ML-DFT (r2SCAN) gives Ge10Sb8Se23Te59 glass (remark: a learned potential made the glass) a dielectric constant κ (static) of 27.2.
ML-DFT (r2SCAN) gives Ge31S40Sb29 glass (remark: a learned potential made the glass) a dielectric constant κ (static) of 22.3.
ML-DFT (r2SCAN) gives SiO2-ZnO-La2O3 glass (29.2 mol% ZnO and 12.4 mol% La2O3, balance SiO2) (remark: a learned potential made the glass) a dielectric constant κ (static) of 10.4.
ML-DFT (r2SCAN) predicts that Ta0.8Ge0.16Ti0.04O2.4 glass (remark: a learned potential made the glass) has a dielectric constant κ (static) of 16.6.
ML-DFT (r2SCAN) predicts that B2O3-doped CaO glass (22 mol% B2O3) (remark: a learned potential made the glass) has a dielectric constant κ (static) of 10.7.
ML-DFT (r2SCAN) predicts that amorphous Sn56Fe24Ni16Zn4 oxide (remark: a learned potential made the glass) has a dielectric constant κ (static) of 14.5.
ML-DFT (r2SCAN) predicts that amorphous Sc45Hf35Y20 oxide (remark: a learned potential made the glass) has a dielectric constant κ (static) of 19.9.
ML-DFT (r2SCAN) predicts that Ge53Se47 glass (remark: a learned potential made the glass) has a dielectric constant κ (static) of 21.3.
ML-DFT (r2SCAN) predicts that amorphous Se93Ir7 oxynitride with 18% N (remark: a learned potential made the glass) has a dielectric constant κ (static) of 10.2.
ML-DFT (r2SCAN) gives Si0.73Al0.27OxNy glass (N/(N+O) = 0.11) (remark: a learned potential made the glass) a dielectric constant κ (static) of 5.11.
ML-DFT (r2SCAN) predicts that PbO-Bi2O3 glass (29.9 mol% Bi2O3, balance PbO) (remark: a learned potential made the glass) has a dielectric constant κ (static) of 20.9.
ML-DFT (r2SCAN) gives Ga2O3-ZnO glass (43.9 mol% Ga2O3, balance ZnO) (remark: a learned potential made the glass) a dielectric constant κ (static) of 11.8.
ML-DFT (r2SCAN) gives N28Sn72 glass (2.539 g/cm3) (remark: a learned potential made the glass) a dielectric constant κ (static) of 23.6.
ML-DFT (r2SCAN) gives amorphous Te63Y25W12 oxide (remark: a learned potential made the glass) a dielectric constant κ (static) of 17.5.
ML-DFT (r2SCAN) gives La2O3/HfO2-doped SiO2 glass (12.4 mol% La2O3 and 11.2 mol% HfO2) (remark: a learned potential made the glass) a dielectric constant κ (static) of 8.7.
ML-DFT (r2SCAN) gives ZnO-SnO2-MgO-In2O3 glass (32.1 mol% SnO2, 17.1 mol% MgO and 7 mol% In2O3, balance ZnO) (remark: a learned potential made the glass) a dielectric constant κ (static) of 14.1.
ML-DFT (r2SCAN) predicts that Ta2O5-ZrO2-SiO2 glass (29.7 mol% ZrO2 and 14.1 mol% SiO2, balance Ta2O5) (remark: a learned potential made the glass) has a dielectric constant κ (static) of 17.3.
ML-DFT (r2SCAN) predicts that Na2O/TiO2-doped SiO2 glass (11.7 mol% Na2O and 5.6 mol% TiO2) (remark: a learned potential made the glass) has a dielectric constant κ (static) of 5.16.
ML-DFT (r2SCAN) predicts that SiO2-Ga2O3-ZrO2 glass (16.9 mol% ZrO2 and 12.4 mol% Ga2O3, balance SiO2) (remark: a learned potential made the glass) has a dielectric constant κ (static) of 6.28.
ML-DFT (r2SCAN) predicts that SnO2-ZrO2-WO3 glass (24 mol% ZrO2 and 17 mol% WO3, balance SnO2) (remark: a learned potential made the glass) has a dielectric constant κ (static) of 15.7.
ML-DFT (r2SCAN) gives Si0.8Zr0.13B0.07OxNy glass (N/(N+O) = 0.3) (remark: a learned potential made the glass) a dielectric constant κ (static) of 6.48.
ML-DFT (r2SCAN) predicts that amorphous Hf24Te76 (remark: a learned potential made the glass) has a dielectric constant κ (static) of 24.0.
ML-DFT (r2SCAN) gives Na2O-Y2O3 glass (48 mol% Y2O3, balance Na2O) (remark: a learned potential made the glass) a dielectric constant κ (static) of 13.3.
ML-DFT (r2SCAN) predicts that BaO-SiO2-Al2O3-La2O3 glass (41.8 mol% SiO2, 6 mol% Al2O3 and 3.8 mol% La2O3, balance BaO) (remark: a learned potential made the glass) has a dielectric constant κ (static) of 11.5.
ML-DFT (r2SCAN) predicts that Si0.36Al0.33Y0.31OxNy glass (N/(N+O) = 0.65) (remark: a learned potential made the glass) has a dielectric constant κ (static) of 13.1.
ML-DFT (r2SCAN) gives TeO2-Ta2O5-ZrO2 glass (20.5 mol% Ta2O5 and 13.3 mol% ZrO2, balance TeO2) (remark: a learned potential made the glass) a dielectric constant κ (static) of 20.6.
ML-DFT (r2SCAN) gives Nb2O5-Y2O3 glass (35 mol% Y2O3, balance Nb2O5) (remark: a learned potential made the glass) a dielectric constant κ (static) of 21.7.
ML-DFT (r2SCAN) gives amorphous Sn69W21Ge10 oxide (remark: a learned potential made the glass) a dielectric constant κ (static) of 13.4.
ML-DFT (r2SCAN) predicts that amorphous Al86B14 oxynitride with 6% N (remark: a learned potential made the glass) has a dielectric constant κ (static) of 8.0.
ML-DFT (r2SCAN) predicts that amorphous Ge28Si6Te66 (remark: a learned potential made the glass) has a dielectric constant κ (static) of 23.0.
ML-DFT (r2SCAN) predicts that In2O3-MgO-WO3 glass (20.6 mol% MgO and 20.6 mol% WO3, balance In2O3) (remark: a learned potential made the glass) has a dielectric constant κ (static) of 16.8.
ML-DFT (r2SCAN) predicts that S8Se72Ti20 glass (remark: a learned potential made the glass) has a dielectric constant κ (static) of 13.6.